Output of a DFT surrogate (not simulated directly).

formula  symmetry  system  theory  remark  result
Sc4NbC4  C2/m  -  ML-r²SCAN  -  enthalpy of formation -0.67 eV atom⁻¹
SrLaO2(O2)  Cm  -  ML-r²SCAN  -  CBM effective mass 4.2 m_e
a-Zn₀.₈La₀.₂O₁.₁–4H-SiC interface  -  -  ML-r2SCAN with hybrid band edges  a learned potential made the glass; this method failed a lab check  electron injection barrier -1.41 eV
amorphous Si54B46 oxynitride with 17% N  -  -  ML-r2SCAN+rVV10  a learned potential made the glass  ΔE_form -2.41 eV atom⁻¹
apatite-type Dy₅NO₁₂Si₃  -  (0001) slab  ML-r²SCAN  4f levels left out  ionisation energy 4.82 eV
InGeSiAs  I212121  -  ML-DD-RSH-CAM  -  predicted bandgap energy 0.91 eV
orthorhombic BaN₂Zn₂  Pnma  -  ML-HSE06  -  predicted bandgap energy 1.76 eV
Si₀.₆₇Al₀.₂₈Ti₀.₀₅OxNy glass (N/(N+O) = 0.24)  -  -  an ML model of a learned potential  -  mass density 2.62 g cm⁻³
monoclinic CuO₆Si₂V  C2/c  -  ML-r2SCAN+U and HSE06  -  electronic contribution to the dielectric constant 3.34
tetragonal NiTiV₂  P4mm  (111) slab  ML-r²SCAN  -  γ_surf 2.40 J m⁻²
Ba₀.₆₆La₀.₂Si₀.₁₄O₁.₂₄ glass  -  -  ML-r2SCAN+rVV10  a learned potential made the glass  modulus of elasticity in tension 45.9 GPa
monoclinic CsO₈Sb₂V  C2/m  -  ML-r²SCAN  -  CBM effective mass 1.90 m_e
rhombohedral B₂CaInO₆  R3̄  -  ML-r²SCAN  -  ħω_p 1.15 eV
cubic Rh₃Ru  Pm3̄m  (111) slab  ML-RPBE  -  ΔE_OH* (RPBE) 0.29 eV
orthorhombic Li₅N₄Re  Pmmn  (021) slab  ML-r²SCAN  -  ionisation energy 4.30 eV
tetragonal B₂Th₂Ti  P4/mbm  (201) slab  ML-r²SCAN  -  γ_surf 1.41 J m⁻²
monoclinic C₃Co₂Cr₂  C2/m  (601) slab  ML-RPBE  -  DFT (RPBE) adsorption energy for N* -0.15 eV
monoclinic Ag₇LiRh₈S₁₆  Cm  -  ML-r2SCAN and r2SCAN+rVV10  -  electronic contribution to the dielectric constant 13.1
amorphous Ti56Si44 oxynitride with 39% N  -  -  an ML model of a learned potential  -  mass density 3.61 g cm⁻³
ThY4O8  Pnma  (100) surface  ML-r²SCAN  -  ionisation energy 5.54 eV
Pnma CaZrO3(001) on Pca21 PtGeSe(010)  -  -  ML-r2SCAN+rVV10 with HSE06 band edges  -  VBM of CaZrO₃ relative to PtGeSe -2.26 eV
crystalline Ta₃HfC₄/a-HfSiO₄, with 2 O/nm² at the interface  -  -  ML-r²SCAN  a learned potential made the glass; this method failed a lab check  gate electrode EWF 5.11 eV
La₀.₅₉Sc₀.₄₁O₁.₅ glass  -  -  ML-r²SCAN  a learned potential made the glass  static relative permittivity 24.3
PtF₄ (110) [Fdd2]/CaSnO₃ (011̄2) [R3̄]  -  -  ML-r2SCAN+rVV10  this method failed a lab check  ideal work of separation (W_sep) 1.22 J m⁻²